These calculated values have been blurred a little, so none is exact.

Approximate HSE06 hybrid DFT complex binding energy (neutral defects, > 0 is attractive) for the Al_Si–B_Si complex in sinoite (disilicon dinitride oxide): about 0.37 eV.
The complex binding energy (neutral defects, > 0 is attractive) obtained with approximate HSE06 hybrid DFT for Al on Mg's site next to Al on Mg's site in MgO (Fm-3m) is about -0.51 eV.
The approximate HSE06 hybrid DFT data give the complex binding energy (neutral defects, > 0 is attractive) for the P_Si–O_i complex in diamond cubic silicon as about 0.4 eV.
The entry for Be on B's site next to O on N's site in BN (F-43m) records the approximate HSE06 hybrid DFT complex binding energy (neutral defects, > 0 is attractive) as 7.0 eV.
In approximate HSE06 hybrid DFT, the complex binding energy (neutral defects, > 0 is attractive) associated with the Ga_Si–Sn_Si complex in α-quartz silica is about 0.11 eV.
Modelling C on O's site next to Zr on Si's site in α-quartz SiO2 (P3221) with approximate HSE06 hybrid DFT, one finds that the complex binding energy (neutral defects, > 0 is attractive) is -0.16 eV.
The table lists the approximate HSE06 hybrid DFT complex binding energy (neutral defects, > 0 is attractive) for Mn on Ga's site next to a vacancy of Ga in wurtzite GaN (P63mc) as about 0.4 eV.
Here the complex binding energy (neutral defects, > 0 is attractive) for the N_O–H_i complex in rutile germanium dioxide (No. 136) is given by approximate HSE06 hybrid DFT as 3.59 eV.
Approximate HSE06 hybrid DFT predicts the complex binding energy (neutral defects, > 0 is attractive) for Li on Ga's site next to interstitial F in wurtzite GaN (P63mc) (remark: Li_Ga–F_i(0) can rearrange into a lower defect; Li_Ga–F_i can rearrange into a lower defect; F_i can rearrange into a lower defect) to be 2.46 eV.
If approximate HSE06 hybrid DFT is used for the Sn_In–V_In complex in zincblende indium phosphide (No. 216) (remark: Sn_In–v_In(0) can rearrange into a lower defect; Sn_In–v_In can rearrange into a lower defect; v_In(0) can rearrange into a lower defect; the host may rearrange around v_In(0); v_In can rearrange into a lower defect), the resulting complex binding energy (neutral defects, > 0 is attractive) is about 1.27 eV.
The approximate HSE06 hybrid DFT number for the complex binding energy (neutral defects, > 0 is attractive) of Ti on In's site next to interstitial O in bixbyite In2O3 (Ia-3) is 0.46 eV.
Applied to the P_C–H_i complex in 4H-silicon carbide (No. 186), approximate HSE06 hybrid DFT gives the complex binding energy (neutral defects, > 0 is attractive) as 3.0 eV.
Approximate HSE06 hybrid DFT predicts the complex binding energy (neutral defects, > 0 is attractive) for the C_As–V_As complex in zincblende boron arsenide (remark: C_As–v_As(0) can rearrange into a lower defect; v_As(0) can rearrange into a lower defect) to be 1.88 eV.
Result for the Al_C–C_i complex in diamond (carbon), approximate HSE06 hybrid DFT level, complex binding energy (neutral defects, > 0 is attractive): about 2.7 eV.
